Predictions of a model fitted to DFT for known or invented materials:

LuBiOSe2 (P4/nmm) | ML-HSE06 hybrid DFT | predicted E_gap: 0.92 eV
scheelite dysprosium vanadate | ML-r2SCAN meta-GGA | r2SCAN high-frequency relative permittivity: 4.67
YAu on O-terminated diamond(001) | ML-r2SCAN with HSE06 band edges (remark: this method failed a lab check) | electron Schottky barrier: 4.21 eV
Ba2TeF2 (I4/mmm), F vacancy | ML-DD-RSH-CAM (remark: further charges may be stable) | (−1/0) level relative to the valence band maximum: 3.48 eV
Ba2CaP2 (Cmcm), (010) surface, from the bulk band edges | ML-HSE06 hybrid DFT | IP: 2.94 eV
Mn2Ge5 (P63/mmc), (11-20) surface | ML-r2SCAN meta-GGA | workfunction: 4.41 eV
SrCo3P8O24 (P2_1) | ML-r2SCAN+U | bulk elastic modulus: 56 GPa
diamond (110) contacted by La2Sn5 | ML-r2SCAN meta-GGA | interface energy E_int: 4.02 J/m^2
two-layer TaMoTe5 | ML-r2SCAN+rVV10 (remark: this method failed a lab check) | interlayer separation energy: 0.369 J/m^2
BaGaIO6 (P312) | ML-r2SCAN meta-GGA | mh*: 7.8 m0
PPdNO2F4 (Fmm2), (010) face, from the bulk band edges | ML-HSE06 hybrid DFT | IP: 9.08 eV
junction between PbTiO3 and BaHf0.5Sn0.5O3 grown on PbSnO3(001) | an ML model of a dielectric-dependent hybrid + SOC (remark: this method failed a lab check) | valence band lineup (PbTiO3 measured from BaHf0.5Sn0.5O3): 1.52 eV